Machine-learning estimates for real and hypothetical materials (not first-principles results).

Crystal & Functional & Remark & n-type Schottky barrier [eV] \\
\hline
hafnium diselenide monolayer/Ti$_{2}$CCl$_{2}$ & ML-r²SCAN+rVV10 with HSE06 band edges & this method failed a lab check & 0.25 \\
platinum disulfide monolayer/rhodium(111) & ML-r²SCAN+rVV10 with HSE06 band edges & this method failed a lab check & 1.30 \\